Within ML-r²SCAN+rVV10 with HSE06 band edges, P42/nmc ZrO2(001) on F-43m AlSb(110) is found to have a valence band offset of ZrO2 with respect to AlSb of -4.25 eV.
Mg2La deposited on InGaP2(001) was studied in ML-r²SCAN with HSE06 band edges (remark: this method failed a lab check), where its Ec − EF at the interface equals 0.51 eV.